Estimated by a model fitted to DFT

Crystal; Functional; Remark; Work of separation [J/m²]
cubic NbC(100)/tetragonal ZnP₂(001) interface; ML-r²SCAN+rVV10; this method failed a lab check: work of separation; 0.89
tetragonal MnPd(110)/rhombohedral BiFeO₃(112̄0) interface; ML-r²SCAN+rVV10; this method failed a lab check: work of separation; 2.09
trigonal Sc₂C(0001)/orthorhombic V₃B₄(001) interface; ML-r²SCAN+rVV10; -; 3.08
cubic MgAu(110)/trigonal CaSb₂O₆(112̄0) interface; ML-r²SCAN+rVV10; this method failed a lab check: work of separation; 2.17
cubic Cs₂TeBr₆(111)/cubic BaF₂(111) interface; ML-r²SCAN+rVV10; -; 0.28
tetragonal TaP(001)/cubic HfB₁₂(100) interface; ML-r²SCAN+rVV10; -; 5.16
P42/mnm MgTa2O6(100) on Pm-3m CsBr(110); ML-r²SCAN+rVV10; -; 0.33
W(110) (Im3̄m)/tetragonal AgGaS₂(110) interface; ML-r²SCAN+rVV10; this method failed a lab check: work of separation; 2.79
cubic RhSi(111)/cubic Ge(111) interface; ML-r²SCAN+rVV10; this method failed a lab check: work of separation; 2.77
hexagonal Er(0001)/hexagonal Re(0001) interface; ML-r²SCAN+rVV10; -; 3.99
Ca(001)/V-terminated A15-type V₃Si(001); ML-r²SCAN+rVV10; this method has passed no lab check, and failed one on pairs that react; 2.01
hexagonal Nb₃S₄(101̄0)/cubic Co(110) interface; ML-r²SCAN+rVV10; -; 2.17